AgCl(111)/cubic ZrO2(111) interface by ML-r2SCAN+rVV10 (remark: this method failed a lab check) => ideal work of separation 0.67 J m⁻²
a-Al0.8La0.2O1.29N0.14 gate dielectric on 1L MoS2 by ML-r2SCAN with hybrid band edges (remark: a learned potential made the glass; this method failed a lab check) => conduction band offset (CBO, Al0.8La0.2O1.29N0.14 relative to MoS2) 2.75 eV
GaAs0.9375Sb0.0625/Si0.6875Ge0.3125 heterostructure, coherently strained to (001)-oriented Ge by ML-HSE06 + SOC (remark: this method failed a lab check) => electron barrier from GaAs0.9375Sb0.0625 into Si0.6875Ge0.3125 -0.40 eV
NiCu4Zn7Sc4Se16 (P2/m), Cu antisite on the Zn site by ML-DD-RSH-CAM (remark: further charges may be stable) => (0/-1) CTL above the VBM 0.49 eV
YBiS3 (Cmcm), N-on-S substitution by ML-r2SCAN+rVV10 with HSE06 band edges (remark: further charges may be stable) => (0/-1) CTL above the VBM 0.16 eV
RuO2(110)/1L WSe2 by ML-r2SCAN+rVV10 with HSE06 band edges (remark: this method failed a lab check) => Ec − EF at the interface 1.63 eV
a-ZrLaNbOx (Zr:La:Nb = 55:27:18) by ML-r2SCAN+rVV10 (remark: a learned potential made the glass) => Young's modulus (Y) 109 GPa
molybdenum in nickel at 650 K by ML-r²SCAN => free energy of grain boundary segregation -0.28 eV